Rough figures, taken from calculations and perturbed at random

A substitutional Ta impurity at the Hf site neighboring an interstitial H atom in monoclinic HfO₂ was studied in approximate hybrid DFT (HSE06), where its Eb (neutral pair from neutral constituents, positive = bound) equals 2.62 eV.